Surrogate-model predictions

monoclinic HfO2 in No. 14, Ca–Se defect pair (CaHf–SeO); estimated hybrid DFT (HSE06) (remark: shallow levels aren't counted); E_CBM - E(0/2−): 3.19 eV